Hf4N3 (I-43m), (100) surface
functional: ML-RPBE
adsorption energy of CO by RPBE: -3.15 eV

Pt<sub>5</sub>MgGe (P4/mmm), neutral magnesium-site vacancy, Mg-rich limit
functional: ML-DFT-r2SCAN
defect formation energy: 3.78 eV

Ca(001) on B-ended YB2(0001) (aluminium diboride structure)
functional: ML-r2SCAN+rVV10
remark: this method failed a lab check
work of separation: 3.61 J/m²

W, dilute In impurity
functional: ML-DFT-r2SCAN
heat of solution from its element: 1.98 eV

SnCoZr<sub>4</sub> (211) surface (P4/mcc)
functional: ML-DFT-r2SCAN
surface energy: 1.62 J/m2

IrLa on amorphous ZrO2
functional: ML-DFT-r2SCAN
remark: a learned potential made the glass; this method failed a lab check
effective work function: 3.58 eV

glassy Al<sub>14</sub>Fe<sub>59</sub>Ge<sub>10</sub>Zr<sub>17</sub>
functional: ML-DFT-r2SCAN
remark: a learned potential made the glass; the modulus is about 15% above a fully relaxed glass's
Young's modulus: 120 GPa

Ag6As (P63/m), (10-10) surface
functional: ML-DFT-r2SCAN
surface energy: 0.78 J/m2